Surrogate-model predictions

Task: estimate the ML-predicted r2SCAN+rVV10 result for a LaMg<sub>3</sub>(100)/BaS(100) junction (remark: this method failed a lab check: work of separation).
Answer: work of separation 0.64 J/m²

Q: What does ML-predicted r2SCAN+rVV10 give for a SrSn(001)/GdInO<sub>3</sub>(10-10) junction (remark: this method failed a lab check: work of separation)?
A: The work of separation is 1.1 J/m².

Q: What does ML-predicted r2SCAN+rVV10 give for a B(01-12)/NaHF<sub>2</sub>(01-12) junction?
A: The work of separation is 1.11 J/m².

Q: What does ML-predicted r2SCAN+rVV10 give for a PtO<sub>2</sub>(100)/c-BN(110) junction?
A: The work of separation is 1.38 J/m².

Task: estimate the ML-predicted r2SCAN+rVV10 result for an IrP<sub>3</sub>(100)/CaSe(100) junction.
Answer: work of separation 0.5 J/m²

Q: What does ML-predicted r2SCAN+rVV10 give for a HfMo<sub>2</sub>(111)/YRh<sub>2</sub>(111) junction?
A: The work of separation is 5.67 J/m².

Q: What does ML-predicted r2SCAN+rVV10 give for a PbF<sub>2</sub>(111)/CaPtO<sub>3</sub>(110) junction?
A: The work of separation is 1.24 J/m².

Q: What does ML-predicted r2SCAN+rVV10 give for a KF(100)/Ag<sub>2</sub>O<sub>3</sub>(010) junction?
A: The work of separation is 0.69 J/m².

Task: estimate the ML-predicted r2SCAN+rVV10 result for a MgSiAs<sub>2</sub>(101)/ScNiBi(100) junction.
Answer: work of separation 1.59 J/m²

Q: What does ML-predicted r2SCAN+rVV10 give for a GaPO<sub>4</sub>(0001)/PbBr<sub>2</sub>(001) junction?
A: The work of separation is 1.13 J/m².

Task: estimate the ML-predicted r2SCAN+rVV10 result for Pm-3m Cu3Au(111) on Fm-3m PtSn2(111).
Answer: work of separation 1.76 J/m²

Task: estimate the ML-predicted r2SCAN+rVV10 result for P63/mcm Ti5Si3(10-10) on Cmcm CaTi2O4(001).
Answer: work of separation 2.77 J/m²

Q: What does ML-predicted r2SCAN+rVV10 give for Fm-3m Ag(100) on Pm-3m VRh3(110)?
A: The work of separation is 2.95 J/m².

Task: estimate the ML-predicted r2SCAN+rVV10 result for an IrO<sub>2</sub>(110)/TiO<sub>2</sub>(100) [P4<sub>2</sub>/mnm] junction (remark: this method failed a lab check: work of separation).
Answer: work of separation 1.09 J/m²

Task: estimate the ML-predicted r2SCAN+rVV10 result for a LuPd(110)/NbSi<sub>2</sub>(10-10) junction.
Answer: work of separation 3.26 J/m²

Task: estimate the ML-predicted r2SCAN+rVV10 result for a BaMg<sub>2</sub>As<sub>2</sub>(0001)/MgBr<sub>2</sub>(0001) junction.
Answer: work of separation 0.24 J/m²

Task: estimate the ML-predicted r2SCAN+rVV10 result for an AuSn(0001)/YGa<sub>2</sub>(10-11) junction.
Answer: work of separation 2.29 J/m²

Q: What does ML-predicted r2SCAN+rVV10 give for a ScB<sub>12</sub>(110)/HfMo<sub>2</sub>(110) junction?
A: The work of separation is 5.68 J/m².

Task: estimate the ML-predicted r2SCAN+rVV10 result for a LaSn<sub>3</sub>(100)/TiSi<sub>2</sub>(111) [Fddd] junction.
Answer: work of separation 1.83 J/m²

Task: estimate the ML-predicted r2SCAN+rVV10 result for a TiB(101)/MgPd(110) junction.
Answer: work of separation 2.94 J/m²

Q: What does ML-predicted r2SCAN+rVV10 give for a Nb<sub>3</sub>Te(111)/CeO<sub>2</sub>(111) junction (remark: this method failed a lab check: work of separation)?
A: The work of separation is 2.51 J/m².

Task: estimate the ML-predicted r2SCAN+rVV10 result for a cubic C(100)/hexagonal BN(0001) junction.
Answer: work of separation 0.59 J/m²

Task: estimate the ML-predicted r2SCAN+rVV10 result for a ThSe(100)/Fe<sub>2</sub>B(101) junction.
Answer: work of separation 2.7 J/m²

Task: estimate the ML-predicted r2SCAN+rVV10 result for the In(101)–LiYF<sub>4</sub>(101) (scheelite structure) interface (remark: this method failed a lab check: a work of adhesion's change between two substrates).
Answer: work of separation 0.29 J/m²